# Values estimated by a neural network for known or invented materials (not first-principles results)

When Si0.03125Ge0.96875/Si0.46875Ge0.53125 on GaAs(001) is calculated with ML-HSE06+SOC, the predicted bandgap of Si$_{0.03125}$Ge$_{0.96875}$ is 0.74 eV. When KAs$_{3}$Al$_{4}$ (P2$_{1}$/c) is calculated with ML-r²SCAN, the energy separation between the two highest valence bands is 0.037 eV. When AsCu2 (C2/m) is calculated with ML-r²SCAN, the D(E$_{F}$) is 0.340 per eV per atom. We ran ML-r²SCAN on ZnCa8Mg4 (I4/mmm) and found that its Q$_{LSP}$ (−ε′/ε″) at 633 nm is 2.32. When Ag$_{2}$Sc$_{2}$Ba$_{2}$Te$_{7}$ (P2$_{1}$) is calculated with ML-HSE, the index of refraction (n) is 3.13. We ran ML-r²SCAN on W$_{2}$NbTa$_{6}$ (C2/m) and found that its L* (CIELAB colour) is 75.9. When MoNb$_{2}$O$_{6}$ (Pna2$_{1}$) is calculated with ML-r²SCAN, the magnetic moment is 0.000 μ_B/atom. We ran ML-r2SCAN+SOC on Hg$_{3}$Tl$_{4}$Br$_{6}$Cl (P2$_{1}$) and found that its linear spin-splitting coefficient for holes is 0.1370 eV Å. We ran ML-r2SCAN+rVV10 on BiAuRb$_{2}$S$_{4}$ (P-1) and found that its T$_{D}$ derived from the average phonon frequency is 285 K. We ran ML-r²SCAN on Mo$_{3}$Mg$_{2}$O$_{8}$ (C2/c) (evaluated at temperature T = 300 K) and found that its phonon thermal conductivity parallel to c is 11.9 W m-1 K-1. We ran ML-r2SCAN+rVV10 and r2SCAN on SrSnOSe (Pnma) and found that its highest longitudinal-optic (LO) polar mode frequency is 606 cm-1. When Ga$_{10}$Zn$_{10}$YLaBa$_{2}$ (I-4m2) is calculated with ML-r²SCAN, the Q$_{LSP}$ (−ε′/ε″) at 633 nm is 0.20.